These calculated values have been blurred a little, so none is exact.

Applied to the N-C pair (NAs–CAs) in gallium(III) arsenide, approximate hybrid DFT (HSE06) gives the complex binding energy for neutral defects (energy cost of separating the pair) as -0.2 eV.
In this work, the VBO (film − the substrate) for a cubic RbBr (110)/cubic GaAs (110) heterostructure at the approximate r²SCAN+rVV10 with HSE06 band edges level is -3.45 eV.
In this work, the CBO (second layer − the first layer) for the junction between Si₀.₀₃₁₂₅Ge₀.₉₆₈₇₅ and ZnS₀.₃₇₅Se₀.₆₂₅, pseudomorphic on Ge(110) (remark: this method failed a lab check: barrier for electrons) at the approximate HSE06 with spin–orbit coupling level is about 0.13 eV.
Q: What is the approximate DFT (r2SCAN) complex binding energy for P_Si[-] + V_O[2-] ⇌ (P_Si–V_O)[3-] (energy cost of separating the pair) for the vacancy-P pair (VO–PSi) in hafnon (hafnium orthosilicate)? A: 2.55 eV.
Approximate HSE06 with spin–orbit coupling | the Si₀.₅Ge₀.₅/amorphous Ti₀.₅₀(Si,Ge)0.50 interface (sample 6) with B in place of Si at site 1 of layer 3 (neighboring atoms: 2 Ge and 2 Si) | n-SBH change | about 0.36 eV
What does approximate DFT (r2SCAN) give for the relative energy of the most stable configuration found at 4.63 Å separation (q = -2, closest pair set to zero) of the N-La pair (NO–LaZr) in monoclinic zirconium oxide (P2₁/c)? -0.4 eV.
The approximate hybrid DFT (HSE06) (2-/0) charge transition level above the VBM for the Si-Ge pair (SiY–GeY) in cubic yttrium(III) oxide is 4.86 eV.
The approximate hybrid DFT (HSE06) result for the complex binding energy for Fermi level at the conduction band minimum (energy cost of separating the pair) of the B-Al pair (BMg–AlMg) in magnesia (remark: Al_Mg–B_Mg(-3) can rearrange into a lower defect; Al_Mg–B_Mg(-3) has rearranged away from the named sites; the host may rearrange around Al_Mg–B_Mg(-3); some electrons of Al_Mg–B_Mg(-3) may be the host's own; Al_Mg–B_Mg can rearrange into a lower defect; some electrons of B_Mg(-2) may be the host's own) is 1.8 eV.
For the VBO (bottom layer − the top layer) of a vertical Mo₀.₇₅W₀.₂₅Se₂/MoSTe heterostructure of monolayers (remark: this method failed a lab check: barrier for holes), approximate r²SCAN+rVV10 with HSE06 band edges yields 1.21 eV.
According to approximate DFT (r2SCAN), the segregation energy from bulk Si for substitutional Pb on Ge or Si sites at the Si₀.₇₅Ge₀.₂₅/Si(110) interface (1.19 x 10^14 cm^-2) (remark: the alloy is an ordered stand-in) equals about -0.16 eV.
Result for P on C's site next to interstitial O in 4H-SiC (P63mc), approximate hybrid DFT (HSE06) level, complex binding energy for neutral defects (energy cost of separating the pair): -0.22 eV.
This section concerns interstitial Sb diffusion in cubic indium sesquioxide (Ia3̄, bixbyite, 5+ charge state) (remark: In r2SCAN a form with the displaced host atom further from the guest, or the host further rearranged, lies up to 1.4 eV below the lowest compact form), whose migration barrier in all three dimensions in approximate hybrid DFT (HSE06) is about 1.42 eV.
In the case of a zircon-type HfSiO₄ (100)/hexagonal CdS (101̄0) heterostructure, the CBO (film − the substrate) from approximate r²SCAN+rVV10 with HSE06 band edges is 2.24 eV.
The predicted substitutional impurity energy on the nitrogen site in the sixth atomic plane of GaN, referenced to the principal interface site for In₀.₂₅Ga₀.₇₅N on (0001) GaN with P substitution for N at the interface (2.85 x 10^14 cm^-2), using approximate DFT (r2SCAN), is 0.4 eV.
In the case of Te in place of As at the interface of In0.25Ga0.75As on GaAs(001) (1.56×10¹⁴ per cm²), the E_seg (relative to bulk In₀.₂₅Ga₀.₇₅As) from approximate hybrid DFT (HSE06) is about 0.0 eV.
